Compound	Symmetry	Case	Functional	Remark	Result
Ni (001) bonded to Ta3N5 (011) (pseudobrookite structure)	-	-	ML-r²SCAN+rVV10	this method failed a lab check	work of separation 2.35 J/m²
Ba3Al2HfO8	P-3m1	(0001) surface, from the bulk band edges	ML-hybrid DFT (HSE06)	-	ionization energy 5.44 eV
Sb2SeS2	Pnma	carriers: electrons	ML-HSE06 with spin-orbit coupling where it matters, over all directions	-	mean electron effective mass 0.34 m_e
Ga0.8125In0.1875As–Hg0.5Zn0.5S0.3125Se0.6875 heterointerface, strained to ZnSe (110)	-	-	ML-HSE06 with spin–orbit coupling	this method failed a lab check	electron barrier from the first layer into the second -0.59 eV
intermetallic HfRhCuGa	F-43m	-	ML-DFT (r2SCAN)	-	predicted band gap 0.00 eV
aluminum gold silicide (Al2Au3Si)	P4/mmm	-	ML-DFT (r2SCAN)	-	plasma frequency 7.36 eV
Sc(NO3)3·5H2O	P-1	-	ML-GW (G0W0 from r²SCAN)	-	predicted band gap 7.69 eV
hexagonal YbSi2 (10-11) grown on tetragonal RuO2 (110)	-	-	ML-r²SCAN+rVV10	this method failed a lab check	work of separation 3.02 J/m²
Y(0001) on ZnWO4(010) (wolframite structure)	-	-	ML-r²SCAN+rVV10	this method failed a lab check	work of separation 2.77 J/m²
film of hexagonal NiSb (0001) on rhombohedral NaYS2 (0001)	-	-	ML-r²SCAN+rVV10 with HSE06 band edges	this method failed a lab check	electron barrier 0.97 eV
Cd5SeS4	R3m	Er_Cd	ML-hybrid DFT (HSE06)	further charges may be stable; 4f levels left out	transition level above valence band (+1/0) 1.68 eV
intermetallic PbAl3	Pnma	Va_Al⁰, μ_Al at the Al-rich limit	ML-DFT (r2SCAN)	-	formation energy 0.20 eV
Li4Ta2TcSb4RuO17	C2	-	ML-DFT (r2SCAN)	-	electronic permittivity by r2SCAN 5.57
praseodymium yttrium selenide (PrYSe3)	Cmcm	-	ML-r²SCAN+rVV10	without LO-TO splitting	highest zone-center phonon frequency 235 cm-1
Zr3Ag4	C2/m	(001) surface	ML-DFT (r2SCAN)	-	surface energy 1.21 J/m2
I4/mcm Ta2B(101) on Fm-3m CaO(100), fit 2	-	-	ML-r²SCAN+rVV10 with HSE06 band edges	this method failed a lab check	electron barrier 1.20 eV